intermetallic GdCu4Pd (F-43m); ML-DFT (r2SCAN); −ε_1/ε_2 at 633 nm 0.1
intermetallic Sr12Zn4Ga11Pd (P42/mmc); ML-DFT (r2SCAN); −ε_1/ε_2 at 633 nm 0.3
intermetallic Au5In2Ga5 (C2/m); ML-DFT (r2SCAN); −ε_1/ε_2 at 633 nm 0.9
scandium bismuth antimonide Sc3BiSb2 (C2/c); ML-r²SCAN+rVV10; −ε_1/ε_2 at 633 nm 0.0
intermetallic TiNb4Rh5 (P4/mmm); ML-DFT (r2SCAN); −ε_1/ε_2 at 633 nm 0.0
intermetallic LaNi5Be2 (Immm); ML-DFT (r2SCAN); −ε_1/ε_2 at 633 nm 0.3
intermetallic Mg2In5Ga (Pbam); ML-DFT (r2SCAN); −ε_1/ε_2 at 633 nm 2.5
In2Rh5Sn4 (Pmn21); ML-DFT (r2SCAN); −ε_1/ε_2 at 633 nm 0.1
Y7MgNi2 (P4/mbm); ML-DFT (r2SCAN); −ε_1/ε_2 at 633 nm 0.2
Ta4Si3Al (P4/mmm); ML-DFT (r2SCAN); −ε_1/ε_2 at 633 nm 0.0
Mg8Ga7Ag4Pd (C2/m); ML-DFT (r2SCAN); −ε_1/ε_2 at 633 nm 0.8
YMg4Ir2 (P42/mnm); ML-DFT (r2SCAN); −ε_1/ε_2 at 633 nm 0.3
La4In10GeAs (P-42m); ML-DFT (r2SCAN); −ε_1/ε_2 at 633 nm 0.3
intermetallic SnAg2Ni (P63/mmc); ML-DFT (r2SCAN); −ε_1/ε_2 at 633 nm 0.3
intermetallic Rh6IrPd (P4/mmm); ML-DFT (r2SCAN); −ε_1/ε_2 at 633 nm 1.2
Ca4La18In21Ni5 (P1); ML-DFT (r2SCAN); −ε_1/ε_2 at 633 nm 0.1
intermetallic Rh2InAl (P4/mmm); ML-DFT (r2SCAN); −ε_1/ε_2 at 633 nm 0.1
manganese antimonide Mn2Sb3 (R-3c); ML-DFT (r2SCAN); −ε_1/ε_2 at 633 nm 0.1
intermetallic MgZnSn2 (P-3m1); ML-DFT (r2SCAN); −ε_1/ε_2 at 633 nm 0.7
Ca3PdTa2 (Cmmm); ML-DFT (r2SCAN); −ε_1/ε_2 at 633 nm 0.4
intermetallic BaRhAl2 (Cmcm); ML-DFT (r2SCAN); −ε_1/ε_2 at 633 nm 0.5
intermetallic Fe2VAu2Ga2 (C2/m); ML-DFT (r2SCAN); −ε_1/ε_2 at 633 nm 0.1
Sc2Pt2Au (P4/mbm); ML-DFT (r2SCAN); −ε_1/ε_2 at 633 nm 0.3
scandium rhodium antimonide ScRh2Sb (I4/mmm); ML-DFT (r2SCAN); −ε_1/ε_2 at 633 nm 0.0
platinum gold silicide Pt5AuSi (Cmmm); ML-DFT (r2SCAN); −ε_1/ε_2 at 633 nm 0.5
Li4YZnGa2Co2Pd4 (I4mm); ML-DFT (r2SCAN); −ε_1/ε_2 at 633 nm 0.5
intermetallic Y3MgAg2 (Cmcm); ML-DFT (r2SCAN); −ε_1/ε_2 at 633 nm 0.3
magnesium silver germanide MgAgGe (P-6m2); ML-DFT (r2SCAN); −ε_1/ε_2 at 633 nm 0.0
intermetallic CaScNb2Fe8 (Pmmm); ML-DFT (r2SCAN); −ε_1/ε_2 at 633 nm 0.1
nickel yttrium sulfide Ni5YS2 (Fmmm); ML-r²SCAN+rVV10; −ε_1/ε_2 at 633 nm 0.2
intermetallic Pt12AgIn3 (P3m1); ML-DFT (r2SCAN); −ε_1/ε_2 at 633 nm 0.3
SrNi4Ag4Po2Pd2 (I-42m); ML-DFT (r2SCAN); −ε_1/ε_2 at 633 nm 0.2